# Output of a DFT surrogate for possibly hypothetical materials

| Compound | Symmetry | Functional | Bare plasma frequency ωpl [eV] |
|---|---|---|---|
| Ag6In5Ga | Immm, no. 71 | ML-r2SCAN meta-GGA | 7.80 |
| FeCoB2 | Pmc2_1, no. 26 | ML-r2SCAN meta-GGA | 2.46 |
| L21 UAu2In | - | ML-r2SCAN meta-GGA | 3.90 |
| Pd5HfSb | P-6m2, no. 187 | ML-r2SCAN meta-GGA | 3.58 |
| Sc4Zn2SnAl | R-3m, no. 166 | ML-r2SCAN meta-GGA | 3.04 |
| BaCu2Bi2 | P4/nmm, no. 129 | ML-r2SCAN+rVV10 | 4.40 |
| Ca6Te5 | Cm, no. 8 | ML-r2SCAN+rVV10 | 0.76 |
| CaLaMgZn | P4mm, no. 99 | ML-r2SCAN meta-GGA | 3.23 |
| Ca2LaZn2Cu10Rh3 | I4mm | ML-r2SCAN meta-GGA | 3.49 |
| La5Y3 | Cmmm, no. 65 | ML-r2SCAN meta-GGA | 3.05 |
| Sc5PdSr3 | P6_3/mcm, no. 193 | ML-r2SCAN meta-GGA | 1.65 |
| Sc6Co5Ge | P2_1, no. 4 | ML-r2SCAN meta-GGA | 1.89 |
| VNi2Hg3As12Pd3 | C2/c | ML-r2SCAN meta-GGA | 2.19 |
| CaAu8Bi3 | R3m | ML-r2SCAN meta-GGA | 2.79 |
| ScSiTe | P4/nmm | ML-r2SCAN meta-GGA | 4.92 |
| La3Se3S | P2_1/m, no. 11 | ML-r2SCAN meta-GGA | 2.15 |
| Sc6Mn3Cu2C4 | R-3m | ML-r2SCAN meta-GGA | 1.89 |
| Sr3SeMg8 | R3m, no. 160 | ML-r2SCAN meta-GGA | 3.65 |
| Ti8CoSi4Rh3 | Fmm2, no. 42 | ML-r2SCAN meta-GGA | 1.94 |
| Ti3W5Ir2 | P4/mmm, no. 123 | ML-r2SCAN meta-GGA | 3.92 |
| La2Pd4FeSi3 | P-4m2, no. 115 | ML-r2SCAN meta-GGA | 2.90 |
| RhZn2Ga | P6_3/mmc, no. 194 | ML-r2SCAN meta-GGA | 6.17 |
| RhCu2Zn4 | Cmmm, no. 65 | ML-r2SCAN meta-GGA | 5.89 |
| Sc8RuPd2 | C2/m | ML-r2SCAN meta-GGA | 1.77 |